Machine-learning estimates, not calculations

monoclinic O2Zr in P2_1/c, No. 14, C-on-Zr substitution complexed with a W-on-Zr substitution by surrogate HSE06 -> pair binding energy (Fermi energy at mid-gap, positive = bound) 0.97 eV
tetragonal rutile O2Sn, F in an interstitial position complexed with N in an interstitial position by ML-estimated HSE06 (remark: shallow levels aren't counted) -> (0/+) defect level above the top of the valence band 1.71 eV
rhombohedral perovskite AlLaO3, Ga-on-La substitution complexed with an I-on-O substitution by surrogate HSE06 (remark: shallow levels aren't counted) -> (-/+) defect level above the top of the valence band 4.46 eV
α-quartz O2Si, Be-on-Si substitution complexed with a Zr-on-Si substitution by ML-estimated HSE06 (remark: shallow levels aren't counted) -> (0/+) defect level above the top of the valence band 0.07 eV
β-N4Si3 in P6_3/m, No. 176, interstitial Bi diffusion, q=+3 by ML-r²SCAN -> migration barrier 0.44 eV
GaSb, W-on-Ga substitution complexed with K in an interstitial position by ML-predicted HSE06 (remark: shallow levels aren't counted) -> (+/2+) defect level above the top of the valence band 0.29 eV
AsGa, interstitial Co diffusion, q=0 by ML-estimated HSE06 -> migration barrier 0.28 eV
tetragonal O3SrTi, B-on-Ti substitution complexed with a Te-on-O substitution by ML-HSE06 (remark: shallow levels aren't counted) -> (-/+) defect level above the top of the valence band 1.71 eV
wurtzite GaN in P63mc, Hf on Ga's site next to interstitial H by ML-HSE06 (remark: shallow levels aren't counted) -> (0/2+) defect level above the top of the valence band 2.1 eV
CuAu-type In0.5Ga0.5As, O-on-As substitution complexed with a Si-on-Ga substitution, ordered alloy phase by ML-predicted HSE06 -> pair binding energy (O_As[+] + Si_Ga[+] + 2 e⁻ -> (O_As-Si_Ga)[0], positive = bound) 0.4 eV
alpha-Al2O3, Hf-on-Al substitution complexed with a Sb-on-Al substitution by surrogate HSE06 -> pair binding energy (Hf_Al[0] + Sb_Al[0] -> (Hf_Al-Sb_Al)[0], positive = bound) 1.34 eV
MgO in Fm-3m, C on O's site next to S on O's site by estimated HSE06 -> pair binding energy (neutral defects, positive = bound) 0.89 eV
bixbyite In2O3 in Ia-3, Si on O's site next to a vacancy of O by surrogate HSE06 -> pair binding energy (Si_O[0] + V_O[2+] -> (Si_O-V_O)[2+], positive = bound) 0.87 eV
wurtzite BeO in P6_3mc, No. 186, interstitial Hf diffusion, q=+2 by ML-predicted HSE06 -> migration barrier 1.69 eV
3C-CSi in F-43m, No. 216, V_C-mediated Hf_C diffusion, q=+4 by estimated HSE06 -> migration barrier 5.81 eV
TeZn, Fe-on-Zn substitution complexed with a Sc-on-Zn substitution by ML-HSE06 (remark: shallow levels aren't counted) -> (-/+) defect level above the top of the valence band 2 eV
cuprite Cu2O in Pn-3m, No. 224, interstitial La diffusion, q=+3 by estimated r²SCAN -> migration barrier 0.9 eV
β-Ga2O3 in C2/m, No. 12, In-on-Ga substitution complexed with a Li-on-Ga substitution by surrogate HSE06 (remark: shallow levels aren't counted) -> (0/+) defect level above the top of the valence band 1.05 eV
zircon-type O4SiZr, Mg-on-Si substitution complexed with a Ti-on-Si substitution by ML-predicted HSE06 -> pair binding energy (Mg_Si[2-] + Ti_Si[-] -> (Mg_Si-Ti_Si)[3-], positive = bound) -0.63 eV
Si, V_Si-mediated As_Si diffusion, q=+1 by ML-predicted HSE06 -> migration barrier 1.22 eV
Ge, substitutional O complexed with O in an interstitial position by ML-estimated HSE06 -> pair binding energy (neutral defects, positive = bound) 1.2 eV
Si2N2O in Cmc21, interstitial Li next to interstitial Na by ML-estimated HSE06 -> pair binding energy (Li_i[+] + Na_i[+] -> (Li_i-Na_i)[2+], positive = bound) -0.61 eV
wurtzite AlN in P63mc, As on N's site next to C on N's site by ML-estimated HSE06 (remark: shallow levels aren't counted) -> (+/2+) defect level above the top of the valence band 1.09 eV
tetragonal GeO2, Cr in an interstitial position complexed with N in an interstitial position by ML-predicted HSE06 -> pair binding energy (Fermi energy at the conduction band edge, positive = bound) 1.4 eV